# Surrogate-model predictions for materials that may not exist (not first-principles results)

Ti4V2Ga2N (R3m) was studied in ML-r²SCAN, where its bulk modulus B equals 145 GPa.
MgScN$_{2}$ (P4/mmm) was studied in ML-r²SCAN, where its volumetric mass density equals 3.71 g/cm³.
Within ML-r2SCAN+rVV10, NdHo$_{3}$S$_{6}$ (P2) (remark: 4f moments left out) is found to have a net spin moment of 0.000 Bohr magnetons per atom.
Ga$_{2}$WN$_{4}$ (Fd$\bar{3}$m) was studied in ML-r²SCAN, where its volumetric mass density equals 8.39 g/cm³.
Ca$_{3}$Co$_{2}$Mn$_{7}$ (R$\bar{3}$m) was studied in ML-r²SCAN, where its lowest plasma frequency ω$_{p}$ equals 1.43 eV.
K$_{2}$CdZnF$_{6}$ (Fm$\bar{3}$m) was studied in ML-r²SCAN, where its V/N equals 15.1 A^3/atom.
Within ML-r2SCAN+rVV10, Be3Sb2P4 (P-3m1) is found to have a longitudinal wave velocity of 5.33 km/s.
Within ML-r²SCAN, Mg$_{4}$Rh$_{2}$AlSi (P$\bar{6}$m2) is found to have a modulus of elasticity of 130 GPa.